1. C₂₆H₂₂Li₂F₁₄O₄S₂ (P-1): ML-r2SCAN+rVV10 electron density of states mass 7.8 m_e